Predictions of a model fitted to DFT

## Co(0001) on ZnGa2O4(001) (spinel structure)
ML-r2SCAN+rVV10 with HSE06 band edges results
electron barrier: 1.1 eV

## Bi(0001) on Y2Si2O7(111) (thortveitite structure)
ML-r2SCAN+rVV10 with HSE06 band edges results
electron barrier: 3.0 eV

## Ta(110)/AlPO4(10−12)
ML-r2SCAN+rVV10 with HSE06 band edges results
electron barrier: 2.8 eV

## Co(0001)/LaGaO3(010)
ML-r2SCAN+rVV10 with HSE06 band edges results
electron barrier: 2.7 eV

## Ca(001)/BaF2(110)
ML-r2SCAN+rVV10 with HSE06 band edges results
electron barrier: 1.3 eV

## Au(001)/Ca-terminated CaTiO3(010)
ML-r2SCAN+rVV10 with HSE06 band edges results
electron barrier: 1.9 eV

## Be(0001)/polar orthorhombic hafnia-structured ZrO2(210)
ML-r2SCAN+rVV10 with HSE06 band edges results
electron barrier: 1.8 eV

## Sn(100) on In2O3(01−12) (corundum structure)
ML-r2SCAN+rVV10 with HSE06 band edges results
electron barrier: -0.3 eV

## Zr(0001)/WO3(−101)
ML-r2SCAN+rVV10 with HSE06 band edges results
electron barrier: 0.0 eV

## Zn(0001)/Zr-terminated CaZrO3(010)
ML-r2SCAN+rVV10 with HSE06 band edges results
electron barrier: 2.1 eV

## Pd(001) on Li-ended LiAlO2(101) (γ-LiAlO2 structure)
ML-r2SCAN+rVV10 with HSE06 band edges results
electron barrier: 3.2 eV

## Al(001) on YF3(010) (β-YF3 structure)
ML-r2SCAN+rVV10 with HSE06 band edges results
electron barrier: 3.3 eV

## TiAl(101)/MgAl2O4(001)
ML-r2SCAN+rVV10 with HSE06 band edges results
electron barrier: 2.7 eV

## Bi(0001)/ZrSiO4(100)
ML-r2SCAN+rVV10 with HSE06 band edges results
electron barrier: 1.9 eV

## Ir(001)/Ta2O5(110)
ML-r2SCAN+rVV10 with HSE06 band edges results
electron barrier: 2.1 eV

## W(110)/MgSiN2(100)
ML-r2SCAN+rVV10 with HSE06 band edges results
electron barrier: 2.8 eV